ML-r2SCAN with HSE06 band edges gives Er on Hf's site in Er2HfSe5 (space group Pnma) (remark: further charges may be stable; 4f levels left out) an E(-/0) - E_VBM of 0.01 eV. ML-DD-RSH-CAM gives a Tl-site vacancy in W2EuTlO8 (space group Pmm2, No. 25) (remark: further charges may be stable) an E(-/0) - E_VBM of 1.20 eV. ML-r2SCAN+rVV10 with HSE06 band edges predicts that a Sc interstitial in In6Tl4Sc20O45 (space group P1, No. 1) (remark: further charges may be stable) has an E(-/0) - E_VBM of 3.35 eV. ML-HSE06 predicts that Li incorporated on the Zn sublattice in Zn3CdSe4 (space group P-43m, No. 215) (remark: further charges may be stable) has an E(-/0) - E_VBM of 0.08 eV. ML-HSE06 gives Mg on N's site in Y3AlSi5ON10 (space group P2) (remark: further charges may be stable) an E(-/0) - E_VBM of 3.40 eV. ML-r2SCAN with HSE06 band edges predicts that a Te-site vacancy in YLiTeS (space group R3m, No. 160) (remark: further charges may be stable) has an E(-/0) - E_VBM of 1.89 eV. ML-DD-RSH-CAM gives a Cl-site vacancy in TaP4S5Cl5 (space group P-1, No. 2) (remark: further charges may be stable) an E(-/0) - E_VBM of 2.23 eV. ML-HSE06 gives interstitial Ni in IrF3 (space group R-3c) (remark: further charges may be stable) an E(-/0) - E_VBM of 2.56 eV. ML-HSE06 gives C incorporated on the Te sublattice in LaKTe2 (space group R-3m, No. 166) (remark: further charges may be stable) an E(-/0) - E_VBM of 1.05 eV. ML-r2SCAN with HSE06 band edges gives Nb incorporated on the Hf sublattice in SnHf3O8 (space group P2, No. 3) (remark: further charges may be stable) an E(-/0) - E_VBM of 4.67 eV. ML-r2SCAN with HSE06 band edges gives F on S's site in CuNaSbS3 (space group P213) (remark: further charges may be stable) an E(-/0) - E_VBM of 1.53 eV. ML-DD-RSH-CAM predicts that Mg on In's site in In2SnO5 (space group Cmcm) (remark: further charges may be stable) has an E(-/0) - E_VBM of 2.28 eV. ML-HSE06 predicts that a Mg-site vacancy in MgKSb (space group P4/nmm, No. 129) (remark: further charges may be stable) has an E(-/0) - E_VBM of 0.23 eV. ML-HSE06 predicts that a F-site vacancy in Ba2RbPO3NF (space group P2_1/c, No. 14) (remark: further charges may be stable) has an E(-/0) - E_VBM of 4.58 eV. ML-r2SCAN with HSE06 band edges gives Li incorporated on the Pb sublattice in HfGe13PbW3O30 (space group P-1, No. 2) (remark: further charges may be stable) an E(-/0) - E_VBM of 0.88 eV. ML-r2SCAN+rVV10 with HSE06 band edges gives a Ge-on-Sn antisite in SnK4GeSe6 (space group P1, No. 1) (remark: further charges may be stable) an E(-/0) - E_VBM of 2.16 eV. ML-r2SCAN+rVV10 with HSE06 band edges predicts that N incorporated on the Te sublattice in AlCdCuTe3 (space group Cm, No. 8) (remark: further charges may be stable) has an E(-/0) - E_VBM of 0.02 eV. ML-r2SCAN with HSE06 band edges gives Fe on Si's site in CaSi2O5 (space group P-1) (remark: further charges may be stable) an E(-/0) - E_VBM of 2.09 eV. ML-r2SCAN with HSE06 band edges predicts that Al incorporated on the Sn sublattice in SnZrPb2O6 (space group P4mm, No. 99) (remark: further charges may be stable) has an E(-/0) - E_VBM of 0.34 eV. ML-DD-RSH-CAM gives interstitial Be in ZnBe2Se3 (space group Fdd2) (remark: further charges may be stable) an E(-/0) - E_VBM of 3.26 eV. ML-HSE06 gives Mn on Mo's site in MoO3 (space group P21/m) (remark: further charges may be stable) an E(-/0) - E_VBM of 2.02 eV. ML-HSE06 gives Fe incorporated on the Ge sublattice in GeTe2O6 (space group P2_1/c, No. 14) (remark: further charges may be stable) an E(-/0) - E_VBM of 1.34 eV. ML-DD-RSH-CAM gives a Cu-site vacancy in ScMg2CuS4 (space group I-42m, No. 121) (remark: further charges may be stable) an E(-/0) - E_VBM of 1.12 eV. ML-r2SCAN with HSE06 band edges gives a N-site vacancy in Sn2Li6GeSb4N2 (space group P-1, No. 2) (remark: further charges may be stable) an E(-/0) - E_VBM of 0.50 eV. ML-r2SCAN+rVV10 with HSE06 band edges gives As on S's site in Rb2S2 (space group P-62m) (remark: further charges may be stable) an E(-/0) - E_VBM of 2.08 eV. ML-r2SCAN with HSE06 band edges predicts that Mg incorporated on the Al sublattice in VAlO4 (space group Cmcm, No. 63) (remark: further charges may be stable) has an E(-/0) - E_VBM of 0.89 eV. ML-HSE06 predicts that O incorporated on the N sublattice in SrCN2 (space group R-3m, No. 166) (remark: further charges may be stable) has an E(-/0) - E_VBM of 3.24 eV. ML-DD-RSH-CAM gives Sc incorporated on the Sr sublattice in Co3Sr3Ge2SbO14 (space group P321, No. 150) (remark: further charges may be stable) an E(-/0) - E_VBM of 4.87 eV. ML-DD-RSH-CAM gives As incorporated on the S sublattice in InBS3 (space group P2_1/c, No. 14) (remark: further charges may be stable) an E(-/0) - E_VBM of 1.49 eV. ML-r2SCAN with HSE06 band edges predicts that an As-site vacancy in CdHgSi2As4 (space group P222_1, No. 17) (remark: further charges may be stable) has an E(-/0) - E_VBM of 0.37 eV. ML-r2SCAN with HSE06 band edges gives Cl incorporated on the F sublattice in GaBaF5 (space group P2_12_12_1, No. 19) (remark: further charges may be stable) an E(-/0) - E_VBM of 7.18 eV. ML-r2SCAN with HSE06 band edges gives Cr incorporated on the Al sublattice in AlBiP2 (space group P-4m2, No. 115) (remark: further charges may be stable) an E(-/0) - E_VBM of 0.51 eV.